Values estimated by a neural network for known or invented materials:

Ba3Zr8Ni4Sb9 (P4/mmm) | ML-r2SCAN meta-GGA | shear modulus μ: 36.8 GPa
C10H10O6 (Pm) | ML-r2SCAN+rVV10 | shear modulus μ: 8.0 GPa
Sc12Cu3Te6Pt4Se5 (P2/m) | ML-r2SCAN+rVV10 | shear modulus μ: 36.4 GPa
In6Te3S2 (R-3m) | ML-r2SCAN+rVV10 | shear modulus μ: 17.3 GPa
Nb2V3In6Ga9Co20 (I4/mmm) | ML-r2SCAN meta-GGA | shear modulus μ: 84 GPa
Zr3PtC (Pnma) | ML-r2SCAN+rVV10 | shear modulus μ: 82 GPa
scandium aluminum oxide (ScAl7O12) (R-3) | ML-r2SCAN meta-GGA | shear modulus μ: 147 GPa
Sb2P5O8 (P-3m1) | ML-r2SCAN meta-GGA | shear modulus μ: 14.6 GPa